Estimates, from a fitted model

Columns: ML-estimated elastic stiffness constant C11 [GPa]; ML-estimated Young's modulus [GPa]; ML-estimated modulus of compression [GPa]; ML-estimated average volume per atom [Å³ per atom]
Ni2.736Se0.304Al0.88Ta0.08 (Pm-3m) = 220, 190, 170, 12.14
Fe₀.₃₈Al₀.₅₇O (Fm-3m) = 300, 231, 200, 9.53
AlB₁.₆₇₄₅Ge₀.₂₉₅₅ = 380, 221, 150, 10.05
PdIF = 65, 30.7, 29, 22.0
Ag4SnPd2 = 160, 104, 120, 16.76
LiI₀.₂₅Cl₀.₇₅ = 40, 39.4, 28, 20.4
Te₀.₀₇Se₀.₉₃ = 21, 28.0, 16, 27.7
InAsS₄ = 36, 29.2, 21, 24.7
HfIn₀.₉₂₁₂Al₀.₀₁₈₈ = 180, 147, 100, 21.6
CsHfCl₅ = 25, 18.0, 13, 30.8
Ca₀.₈Y₀.₂F₂.₃₄ (Fm-3m) = 150, 105, 80, 13.17
Rb3GdTi3Br18 = 21, 16.9, 12, 33.6
CsZnF3 = 80, 58, 43, 17.15
CaRu2Si2 = 220, 169, 120, 16.91
VGaS₄ = 54, 38.4, 26, 22.3
HfPt2 (Fd-3m) = 300, 213, 220, 16.78
Cr₀.₀₅Re₀.₉₅ = 571, 430, 370, 14.58
InRb₂CsF₆ = 61, 37.1, 31, 20.4
Sc₀.₄₇In₀.₅₃N = 360, 280, 180, 11.92
Cu₀.₉₉Au₀.₀₁ = 170, 128, 140, 11.82
Ni₂AlFe = 170, 147, 160, 11.94
Fe₀.₀₅Cu₀.₉₅ = 180, 136, 140, 11.85
Ca₀.₄₈Ba₀.₅₂WO₄ = 130, 85, 72, 14.51
Fe0.54Ni0.46 = 220, 181, 160, 11.50